Throughout this document, values are a machine-learned model's estimates of what the named functional would produce, not calculations or measurements. Some random noise has been added.

The estimated DFT-r2SCAN prediction for the relaxed separation work (lower of the values for leaving the impurity on the film or on the substrate) of the Ru(0001)/MgO(001) (rock salt type) interface after the addition of 5.7 F atoms per square nanometre (remark: not checked against measurements) is 0.72 J/m².
Estimated DFT-r2SCAN | the Ta(110)/Ti5Si3(10-10) (Mn5Si3 type) stack with O at a dose of 4.0e14 cm^-2 between the layers (remark: not checked against measurements) | interfacial work of separation | about 3.2 J/m²
With the estimated r2SCAN+rVV10 functional, the relaxed separation work (lower of the values for leaving the impurity on the film or on the substrate) for a film of Cu(111) on MgB2(10-11) (aluminium diboride type) with B at a dose of 3.0e14 cm^-2 at the interface (remark: this method has passed no lab check, and failed one on pairs that react) works out to 2.7 J/m².
Within estimated r2SCAN+rVV10, the relaxed film-substrate work of separation for the Au(111)-on-TaSi2(11-21) (C40 type) interface carrying 3.5 atoms/nm² of B (remark: this method has passed no lab check, and failed one on pairs that react) comes to 2.4 J/m².
Evaluating the interfacial work of separation for the In(101)/TeO2(101) (paratellurite type) boundary decorated with 8.1e14 atoms/cm² of S (remark: this method failed a lab check: a work of adhesion's change between two substrates) with estimated r2SCAN+rVV10 gives about 0.50 J/m².
Estimated relaxed separation work (lower of the values for leaving the impurity on the film or on the substrate) for Na2O(111) (antifluorite type) covered first with O at 6.7 atoms per nm² and then with Cr(110) (remark: not checked against measurements) (estimated DFT-r2SCAN): 0.43 J/m².
The predicted relaxed work of separation (cost per unit area of detaching the film, with the impurity on the more favourable face) for a layer of NiAl(110) on a substrate of TiB(210) (FeB type) with H at 6.4 atoms per nm² sandwiched between them (remark: not checked against measurements), using estimated DFT-r2SCAN, is about 2.50 J/m².
Next is Ag(111) on Ti-terminated Ti2AlC(0001) (211 MAX type) with 7.8e14 Cl atoms per square centimetre where the two meet (remark: not checked against measurements), where estimated DFT-r2SCAN puts the work of separation (relaxed, with the impurity staying on whichever surface gives the lower energy) at about 0.04 J/m².
